Machine-learning estimates, not calculations

crystal	functional	remark	ideal work of separation [J/m2]
Fm-3m Ir(110) on Im-3m Mo(110)	ML-r2SCAN+rVV10	-	5.96
Fm-3m PrN(100) deposited on Fm-3m HfO2(110)	ML-r2SCAN+rVV10	-	1.34
P-3m1 Zr5Te6(11-20) deposited on P2_1/m TaSe3(001)	ML-r2SCAN+rVV10	-	1.12
Sn(100) bonded to Y2SiO5(001)	ML-r2SCAN+rVV10	this method failed a lab check: a work of adhesion's change between two substrates	0.64
I41/amd Sn(101) on R-3m RbErO2(10-14)	ML-r2SCAN+rVV10	this method failed a lab check: work of separation	0.66
Cmcm YGe3(010) deposited on Pnma Pt3Ge2(001)	ML-r2SCAN+rVV10	-	2.43
P-6m2 WC(10-10) deposited on Pm-3m ScPt3(100)	ML-r2SCAN+rVV10	-	4.99
Fm-3m Al(110) on Pnma CaSnO3(001)	ML-r2SCAN+rVV10	this method failed a lab check: work of separation	2.47
F-43m CuBr(100) on P-43m Cu3TaSe4(100)	ML-r2SCAN+rVV10	-	0.74
I-4 ZnIn2Se4(100) deposited on P-4m2 AlGaAs2(100) [zincblende (110)]	ML-r2SCAN+rVV10	-	0.64
P-6m2 ZrTe(10-11) deposited on Pnma Cr3C2(001)	ML-r2SCAN+rVV10	-	3.16
P-3m1 HfTe2(0001) deposited on Fd-3m YIr2(111)	ML-r2SCAN+rVV10	-	1.71
P63/m Ti3Se4(10-10) on Fm-3m Pt(111)	ML-r2SCAN+rVV10	-	2.44
P63/mcm Ti5Si3(10-10) on P6/mmm TaB2(10-11)	ML-r2SCAN+rVV10	-	4.1
Pm-3m Pd3Sn(111) on P4/mmm NbIr(101)	ML-r2SCAN+rVV10	-	3.91
P4_12_12 Ti5Si4(001) deposited on Fm-3m SrS(100)	ML-r2SCAN+rVV10	this method failed a lab check: work of separation	1.05
R-3m YOF(0001) deposited on F-43m CdTe(100)	ML-r2SCAN+rVV10	-	0.27
P4/mmm MnIr(110) on P63/mmc Nd(0001)	ML-r2SCAN+rVV10	-	3.18
Cr(110) bonded to OsB2(110)	ML-r2SCAN+rVV10	this method has passed no lab check, and failed one on pairs that react	4.7
Pnma TiSi(001) deposited on P6_3/mmc ZrNi3(10-10)	ML-r2SCAN+rVV10	-	3.78
Pm-3m NbIr3(100) on P42/mnm CoGa3(001)	ML-r2SCAN+rVV10	-	4.87
I4/mmm NbPd3(112) deposited on Pm-3m YZn(110)	ML-r2SCAN+rVV10	-	3.4
I4/mmm CsAuCl3(001) deposited on Fm-3m Cs2ZrCl6(100)	ML-r2SCAN+rVV10	-	0.46
F-43m GaSb(100) deposited on I-4 ZnIn2Te4(001)	ML-r2SCAN+rVV10	-	0.83
P4/mmm CoPt(001) on Pnma NdRhO3(100)	ML-r2SCAN+rVV10	this method failed a lab check: work of separation	3.25
Fm-3m ScN(100) deposited on I4/mcm Ba3SiO5(001)	ML-r2SCAN+rVV10	-	0.82
Ir(001) bonded to BeO(11−20)	ML-r2SCAN+rVV10	this method failed a lab check: a work of adhesion's change between two substrates	1.09
P2_13 PtAl(100) deposited on P2_13 RuGe(100)	ML-r2SCAN+rVV10	this method failed a lab check: work of separation	3.59
Pm-3m ScPd3(110) on Fddd Ag2SO4(011)	ML-r2SCAN+rVV10	this method failed a lab check: work of separation	2.47
W(110) on MoB2(10−14) (rhombohedral MoB2 structure)	ML-r2SCAN+rVV10	this method has passed no lab check, and failed one on pairs that react	4.51
P6_3/mmc La(0001) deposited on P2_1/c La2SiO5(010)	ML-r2SCAN+rVV10	this method failed a lab check: work of separation	1.14
Fm-3m CoSi2(111) deposited on P6_3mc ZnO(0001)A	ML-r2SCAN+rVV10	this method failed a lab check: work of separation	2.44